ML estimates for materials that may not exist

When orthorhombic Sr₂Co₂Ag (space group Cmmm) is calculated with ML-DFT (r2SCAN), the bulk modulus B0 is 41.8 GPa.
We ran ML-DFT (r2SCAN) on La6Mo3Sb2HF (space group P3m1) and found that its bulk modulus B0 is 68 GPa.